ML estimates for possibly hypothetical materials (not calculations)

Ca2Cu3Co4 [Fmmm]; ML-r2SCAN; solar energy absorption of an opaque layer 38.2 %
Zr$_{4}$GeSi$_{3}$ [P2/c, No. 13]; ML-r2SCAN; solar energy absorption of an opaque layer 45.2 %
Hf$_{6}$Pa$_{3}$MnFe$_{5}$ [P422, No. 89]; ML-r2SCAN; solar energy absorption of an opaque layer 40.1 %
La$_{2}$Y$_{2}$SnTePN [P$\bar{4}$m2, No. 115]; ML-r2SCAN; solar energy absorption of an opaque layer 63.9 %
CoBi$_{2}$ [Fm$\bar{3}$m, No. 225]; ML-r2SCAN; solar energy absorption of an opaque layer 40.0 %
Mg$_{2}$Co$_{12}$AsPt$_{9}$Rh$_{3}$ [Cmcm, No. 63]; ML-r2SCAN; solar energy absorption of an opaque layer 34.4 %
LuZn6 [P4/nbm]; ML-r2SCAN; solar energy absorption of an opaque layer 34.0 %
Cu$_{3}$Ag$_{3}$Rh$_{6}$Se$_{16}$ [C2/m, No. 12]; ML-r2SCAN; solar energy absorption of an opaque layer 54.8 %
TaCoRu$_{2}$ [P4/mmm, No. 123]; ML-r2SCAN; solar energy absorption of an opaque layer 35.0 %
Sb$_{3}$As$_{9}$N [I23, No. 197]; ML-r2SCAN; solar energy absorption of an opaque layer 49.8 %
Zr$_{26}$Zn$_{7}$Fe$_{6}$Cu$_{2}$ [Pmm2, No. 25]; ML-r2SCAN; solar energy absorption of an opaque layer 39.5 %
ZrAuGaAl [Pmmm, No. 47]; ML-r2SCAN; solar energy absorption of an opaque layer 44.7 %